Approximate values from a learned model for possibly hypothetical materials (not calculations)

[ML-r2SCAN meta-GGA] Tc impurity in Al at T = 650 K: free energy of segregation to grain boundaries = -0.27 eV
[ML-r2SCAN meta-GGA] Zr impurity in Ag at T = 700 K: free energy of segregation to grain boundaries = -0.13 eV
[ML-r2SCAN meta-GGA] O in Cu at 650 K: free energy of segregation to grain boundaries = -0.83 eV
[ML-r2SCAN meta-GGA] In in Ag at 900 K: free energy of segregation to grain boundaries = -0.11 eV
[ML-r2SCAN meta-GGA] Hf impurity in Al at T = 400 K: free energy of segregation to grain boundaries = -0.35 eV
[ML-r2SCAN meta-GGA] Li in Cu at 650 K: free energy of segregation to grain boundaries = -0.24 eV
[ML-r2SCAN meta-GGA] Bi in Ag at 700 K: free energy of segregation to grain boundaries = -0.32 eV
[ML-r2SCAN meta-GGA] Re impurity in Ni at T = 550 K: free energy of segregation to grain boundaries = -0.15 eV
[ML-r2SCAN meta-GGA] Sn impurity in W at T = 500 K: free energy of segregation to grain boundaries = -1.55 eV
[ML-r2SCAN meta-GGA] H impurity in Pt at T = 600 K: free energy of segregation to grain boundaries = -0.14 eV
[ML-r2SCAN meta-GGA] Bi impurity in Ta at T = 800 K: free energy of segregation to grain boundaries = -0.70 eV
[ML-r2SCAN meta-GGA] Y impurity in Al at T = 850 K: free energy of segregation to grain boundaries = -0.90 eV